Task: estimate the ML-r²SCAN result for a NbNi₃ contact to GaN(101̄0).
Answer: interface energy E_int 1.56 J m-2

Task: estimate the ML-r²SCAN result for Sr₂ScSbO₆ (No. 225).
Answer: direction-averaged phonon thermal conductivity of the isotopically pure crystal at 300 K from the Boltzmann transport equation with r2SCAN 4.5 W m-1 K-1

Q: What does ML-r²SCAN give for Zn₂In₈Rh (No. 65)?
A: The predicted band-gap energy is 0.00 eV.

Task: estimate the ML-r²SCAN with HSE06 band edges result for interstitial calcium in Ca₆TiO₈ (No. 225) (under the most favorable growth conditions for the defect) (remark: further charges may be stable).
Answer: energy of defect formation with the Fermi level at the gap centre -2.40 eV

Task: estimate the ML-HSE06 result for SrAl₄S₇(010) surface (No. 31) (from the bulk band edges).
Answer: valence band maximum below the vacuum level 6.86 eV

Q: What does ML-r²SCAN+rVV10 give for Sb₄Se₅S (No. 164)?
A: The electron band mass is 0.202 m₀.

Task: estimate the ML-r²SCAN+U and HSE06 result for MnCr₂O₄ (No. 60).
Answer: static ε_r 11.3

Q: What does ML-r²SCAN+rVV10 give for C₉H₉NO₄ (No. 2) (at a temperature of 300 K)?
A: The lattice thermal conductivity without isotope scattering is 1.72 W m-1 K-1.

Task: estimate the ML-HSE06 result for a substitutional lithium impurity at the strontium site in SrCN₂ (No. 166) (remark: further charges may be stable).
Answer: ε(0/-1) − E_v 0.60 eV

Task: estimate the ML-r²SCAN result for a neutral Sc vacancy in Mg6Sc3Zn10Ni27 (Amm2) (Sc-rich).
Answer: E_form 3.71 eV

Task: estimate the ML-r²SCAN+rVV10 result for HfSiS(001) covered by Co₂MnSn(100) (remark: this method failed a lab check).
Answer: work of separation 2.15 J m-2

Q: What does ML-HSE06 give for interstitial H in HfTiO4 (I-4m2) (remark: further charges may be stable)?
A: The ε(0/-1) − E_v is 3.98 eV.

Task: estimate the ML-HSE06 result for BaCBr (No. 11).
Answer: predicted band-gap energy 4.10 eV

Task: estimate the ML-r²SCAN result for AlTi₁₅O₃₂(010) surface (No. 65).
Answer: γ_surf 0.83 J m-2

Q: What does ML-r²SCAN+rVV10 give for CaTe(130) surface (No. 63) (from the bulk band edges)?
A: The valence band maximum below the vacuum level is 4.57 eV.

Task: estimate the ML-r²SCAN with HSE06 band edges result for a substitutional nitrogen impurity at the oxygen site in Al₆Ge₄O₁₅ (No. 146) (remark: further charges may be stable).
Answer: ε(0/-1) − E_v 2.11 eV

Q: What does ML-r²SCAN give for non-crystalline SnO₂-In₂O₃-SiO₂ (22.7 mol% In₂O₃ and 22.1 mol% SiO₂, balance SnO₂) (remark: a learned potential made the glass)?
A: The static relative permittivity is 13.2.

Task: estimate the ML-r²SCAN with HSE06's shift result for non-crystalline Si₀.₇B₀.₁₈Al₀.₁₂O₁.₄₄N₀.₂₇ (remark: a learned potential made the glass; this method failed a lab check).
Answer: predicted Tauc gap 6.08 eV

Q: What does ML-r²SCAN+rVV10 with HSE06 band edges give for Fd-3m MgCu2(100) on I4/mmm Ba2ZrO4(001) (remark: this method failed a lab check)?
A: The n-type SBH is 0.79 eV.

Q: What does ML-r²SCAN+rVV10 with HSE06 band edges give for the Mg-terminated cubic perovskite-structured KMgF₃(001)–CuZn(110) interface?
A: The n-type SBH is 4.78 eV.

Task: estimate the ML-HSE06 result for non-crystalline Se₃₂Ge₃₁Sb₂₂Si₁₅ (remark: a learned potential made the glass).
Answer: predicted electronic gap not counting tail states 1.53 eV

Q: What does ML-BEEF-vdW, on RPBE's structures give for LaTaB₂(001) surface (No. 38)?
A: The H adsorption energy (BEEF-vdW) is -0.69 eV.

Q: What does ML-r²SCAN give for Y2Al3SiS2 (Pm-3m)?
A: The G is 39.6 GPa.

Q: What does ML-r²SCAN+rVV10 give for the orthorhombic perovskite-structured SrSnO₃(001)–Ag(001) interface (remark: this method failed a lab check)?
A: The work of separation is 1.08 J m-2.

Q: What does ML-r²SCAN+rVV10 with HSE06 band edges give for a tellurium-on-antimony antisite in CsTl₂Sb₃Te₉ (No. 189) (remark: further charges may be stable)?
A: The ε(0/-1) − E_v is 0.44 eV.

Q: What does ML-r²SCAN give for CaCuScSe₃ (No. 63)?
A: The electron band mass is 0.81 m₀.

Task: estimate the ML-r²SCANh result for KAgTeS₃ (No. 14).
Answer: formation energy from the elements -0.51 eV atom⁻¹

Task: estimate the ML-r²SCAN result for LiTa₃Tc₄(102) surface (No. 139).
Answer: work function φ 4.10 eV

Q: What does ML-r²SCAN give for Mg₃Sc₂Si₃O₁₂ (No. 62)?
A: The G is 73 GPa.

Task: estimate the ML-r²SCAN with HSE06 band edges result for a substitutional niobium impurity at the tungsten site in BaWO₄ (No. 88) (under the most favorable growth conditions for the defect) (remark: further charges may be stable).
Answer: energy of defect formation with the Fermi level at the gap centre 0.76 eV

Task: estimate the ML-HSE06 with spin–orbit coupling result for the In₀.₃₇₅Al₀.₅Ga₀.₁₂₅P/Al₀.₁₂₅Ga₀.₈₇₅As₀.₈₇₅Sb₀.₁₂₅ heterojunction, strained to GaP₀.₀₆₂₅Sb₀.₉₃₇₅ (001) (remark: this method failed a lab check).
Answer: CBO (Al₀.₁₂₅Ga₀.₈₇₅As₀.₈₇₅Sb₀.₁₂₅ − In₀.₃₇₅Al₀.₅Ga₀.₁₂₅P) -0.31 eV

Q: What does ML-HSE06 give for the (010) surface of CaFeSi2O6 (C2/c) (from the bulk band edges)?
A: The valence band maximum below the vacuum level is 5.44 eV.